Compound  Space group  Case  Method  Remark  Result
silicon (111) covered by HfRu  -  -  ML-r2SCAN with HSE06 band edges  this method failed a lab check  electron injection barrier 0.41 eV
tetragonal Cu2Au5  P-42m, tetragonal  -  ML-r²SCAN  -  plasma frequency ωp 7.39 eV
orthorhombic Rh5Ga2Se  Pbam, orthorhombic  -  ML-r²SCAN  -  estimated band-gap energy 0.00 eV
monoclinic SrTmZrGaO6 (010)  Pc, monoclinic  -  ML-r2SCAN+U  4f levels left out  valence band maximum below the vacuum level 6.23 eV
Ca3CrGaSnS7  P-1  interstitial H  ML-r2SCAN+rVV10 with HSE06 band edges  further charges may be stable  (0/+) defect level above the top of the valence band 1.07 eV
monoclinic LaRh4Ge6  P2/m, monoclinic  -  ML-r²SCAN  -  plasma frequency ωp 2.93 eV
a-Bi2O3-La2O3 (molar ratio 90:10)  -  -  ML-r²SCAN  a learned potential made the glass  static relative permittivity εr 24.4
Bi3P5Se2S18  F222  -  ML-r2SCAN+rVV10  -  CBM effective mass 1.96 m_0
Na2Zr12O25  P1  -  ML-HSE  without LO-TO splitting  top zone-centre optical mode 832 1/cm
tetragonal MgLa2SiN  P4/mmm, tetragonal  -  ML-r²SCAN  -  ΔEf -0.90 eV atom⁻¹
rhombohedral Ba7Al(NiO3)6  R-3, rhombohedral  -  ML-r²SCAN  without LO-TO splitting  top zone-centre optical mode 694 1/cm
monoclinic CsKWS4  P2_1/m, monoclinic  -  ML-r2SCAN+rVV10  -  estimated band-gap energy 2.29 eV
In0.25Al0.75As0.3125P0.6875/Si0.625Ge0.375 heterostructure, pseudomorphic on Ge(110)  -  -  ML-HSE06 with spin–orbit coupling  this method failed a lab check  electron barrier from the first layer into the second layer -0.21 eV
tetragonal Fr2Hg4Te3Pd3Se5  I-42m, tetragonal  -  ML-r2SCAN, without spin-orbit coupling, over all directions  -  CBM effective mass 0.36 m_0
Ta2Se/1L bismuth telluride junction  -  -  ML-r2SCAN+rVV10 with HSE06 band edges  this method failed a lab check  electron injection barrier -0.73 eV
P6/mmm TaB2(0001) on P-3m1 La2O3(0001)  -  -  ML-r2SCAN+rVV10  this method failed a lab check  ideal work of separation 1.91 J/m^2